ML estimates (not calculations):

With ML-r2SCAN and r2SCAN+rVV10, we obtain for monoclinic Ba3SiSnS7 (space group C2) a static ε_r of 11.

Calculations on monoclinic Au2In2Se3S (space group C2) with ML-r2SCAN and r2SCAN+rVV10 yield a static ε_r of 10.

Calculations on triclinic Ni4Ta7VO24 (space group P1) with ML-r2SCAN+U, with HSE06's ε∞ yield a static ε_r of 31.

With ML-r2SCAN meta-GGA, we obtain for orthorhombic Tm2CdS4 (space group Pnma) a static ε_r of 13.

With ML-r2SCAN and r2SCAN+rVV10, we obtain for trigonal LuAs3F18 (space group P-3c1) a static ε_r of 4.7.

Calculations on triclinic LiAlInAgP4O14 (space group P-1) with ML-r2SCANh yield a static ε_r of 8.

With ML-r2SCAN and r2SCAN+rVV10, we obtain for AgScSnTe3 (space group P21/m) a static ε_r of 39.

Calculations on tetragonal Ba2FeCrAsO3 (space group P4/nmm) with ML-r2SCAN and PBEsol+U yield a static ε_r of 23.

With ML-r2SCAN meta-GGA, we obtain for cubic Na4Al3Si3Te12Cl (space group P-43n) a static ε_r of 8.

With ML-r2SCAN and r2SCAN+rVV10, we obtain for K3TlCe2Se6 (space group C2/m) a static ε_r of 16.

Calculations on triclinic ordered Hf0.75Ti0.25O2 (space group P1) with ML-r2SCANh yield a static ε_r of 24.

With ML-r2SCAN meta-GGA, we obtain for tetragonal Sr5Au2O8 (space group I4/mmm) a static ε_r of 13.